Calculated results with some random noise added

alpha-quartz silica (P3_221, trigonal), carbon at the oxygen position adjacent to magnesium at the silicon position by approximate HSE06 (remark: C_O–Mg_Si(+2) has rearranged away from the named sites; C_O–Mg_Si(+2) may not be converged; C_O–Mg_Si(+1) may not be converged) => transition level above valence band (+2/+1) 3.12 eV
alpha-tin monoxide (P4/nmm, tetragonal), gallium at the tin position adjacent to potassium at the tin position by approximate HSE06 => binding energy (positive if they attract) (between neutral defects) 1 eV
4H-silicon carbide, boron at the carbon position adjacent to chlorine at the carbon position by approximate HSE06 => transition level above valence band (0/-1) 2.48 eV
CuAu-type InGaAs2, sulfur at the arsenic position adjacent to silicon at the indium position, modeled as an ordered alloy by approximate HSE06 => binding energy (positive if they attract) (Fermi level at the valence band's top) -1.3 eV
monoclinic zirconium dioxide (P2_1/c, monoclinic), silicon at the zirconium position adjacent to a fluorine interstitial by approximate HSE06 (remark: Si_Zr–F_i(+1) can rearrange into a lower defect; the host may rearrange around Si_Zr–F_i(0); Si_Zr–F_i can rearrange into a lower defect; the host may rearrange around Si_Zr–F_i(+1)) => transition level below conduction band (+1/0) 4.92 eV
2H-MoS2 (P63/mmc), C on S's site next to a vacancy of Mo by approximate HSE06 (remark: C_S–v_Mo can rearrange into a lower defect) => binding energy (positive if they attract) (C_S(0) + v_Mo(0) → C_S–v_Mo(0)) 2.52 eV
Si (silicon), gallium substitutional adjacent to a sodium interstitial by approximate HSE06 => binding energy (positive if they attract) (Ga_Si(-1) + Na_i(+1) → Ga_Si–Na_i(0)) 0.37 eV
ZnTe (zinc telluride), phosphorus at the tellurium position adjacent to phosphorus at the tellurium position by approximate HSE06 => binding energy (positive if they attract) (P_Te(-1) + P_Te(-1) + 2 h⁺ → P_Te–P_Te(0)) 0.28 eV
sapphire (aluminum oxide), germanium at the aluminum position adjacent to zirconium at the aluminum position by approximate HSE06 (remark: some electrons of Ge_Al–Zr_Al(-3) may be the host's own; some electrons of Ge_Al–Zr_Al(-4) may be the host's own; Ge_Al–Zr_Al(-4) may not be converged; the host may rearrange around Ge_Al–Zr_Al(-4)) => transition level above valence band (-3/-4) 8.35 eV
zinc-blende ZnSe (F-43m), N on Se's site next to interstitial H by approximate HSE06 => binding energy (positive if they attract) (between neutral defects) 4.33 eV
zinc-blende boron arsenide (F-43m, cubic), diffusion of boron-site yttrium via boron vacancies, charge state -3 by approximate HSE06 (remark: In r2SCAN the search met a form with two or more host atoms on other elements' sites, 1.8 eV under the path's top) => migration barrier (in all three dimensions) 3.76 eV
ZnO (zinc oxide), tin at the zinc position adjacent to tin at the zinc position by approximate HSE06 (remark: Sn_Zn–Sn_Zn(+4) may not be converged) => binding energy (positive if they attract) (Fermi level at mid-gap) -1.16 eV
polar orthorhombic hafnia (Pca2_1, orthorhombic), titanium at the hafnium position adjacent to yttrium at the hafnium position by approximate HSE06 => transition level above valence band (0/-1) 0.73 eV
β-gallium(III) oxide, nitrogen at the oxygen position adjacent to a hydrogen interstitial by approximate HSE06 (remark: N_O–H_i(+5) may not be converged) => transition level above valence band (+5/+3) 0.35 eV
GaN (gallium nitride), carbon at the nitrogen position adjacent to zinc at the gallium position by approximate HSE06 => binding energy (positive if they attract) (C_N(-1) + Zn_Ga(-1) → C_N–Zn_Ga(-2)) -0.7 eV
cubic scandia, nitrogen at the oxygen position adjacent to a scandium-site vacancy by approximate HSE06 => transition level above valence band (+4/+2) 1.06 eV